A fitted model's guesses (not calculations)

Tm5In3Sn in P63/mcm / ML-PBEsol (remark: 4f levels left out) / estimated band gap: 0.00 eV
Ca$_{2}$HgSeS$_{2}$ in Cc / ML-r2SCAN+rVV10 / shear modulus: 9.5 GPa
Zn3Pt on amorphous HfO2 / ML-r2SCAN (remark: a learned potential made the glass) / unrelaxed work of separation: 1.22 J/m²
Rh3Ti on amorphous HfSiO4 / ML-r2SCAN (remark: a learned potential made the glass) / unrelaxed work of separation: 1.35 J/m²
RbScGeTe3 in P21/m, temperature: 300 / ML-r2SCAN+rVV10 / mean lattice thermal conductivity with one isotope of each element at 300 K by the Boltzmann equation in r2SCAN: 1.08 W/(m K)
Na3C2Br in Cm / ML-HSE06 / estimated band gap: 4.34 eV
CuAu(101) on ZrO2(111) (baddeleyite structure) / ML-r2SCAN+rVV10 (remark: this method failed a lab check) / work of separation: 0.85 J/m²
Sr3YB24 in Cmmm / ML-r2SCAN / plasma frequency: 3.12 eV